Estimates for ideal, clean interfaces

Within surrogate r2SCAN+rVV10, Pnma BiCuS2(001) on P4/nmm LaSF(001) is found to have a work of separation of 0.5 J/m².
Within surrogate r2SCAN+rVV10, trigonal Ta2C (01-11) on a fcc Au (110) substrate is found to have a work of separation of 3.03 J/m².
monoclinic NdSe2 (100) on a cubic SrZrO3 (100) substrate was studied in surrogate r2SCAN+rVV10, where its work of separation equals 1.09 J/m².
α-W (100) on a cubic MgPd (100) substrate was studied in surrogate r2SCAN+rVV10, where its work of separation equals 5.15 J/m².